Estimated by a model fitted to DFT

When Au(111)/Sn-terminated Zr2SnC(0001) is calculated with ML-r2SCAN+rVV10 (remark: this method has passed no lab check, and failed one on pairs that react), the work of separation is 2.22 J/m².
We ran ML-r2SCAN+rVV10 on the Mo3Ge(100) [Pm-3n]/CsHgF3(100) [Pm-3m] interface (remark: this method failed a lab check: work of separation) and found that its work of separation is 3.17 J/m².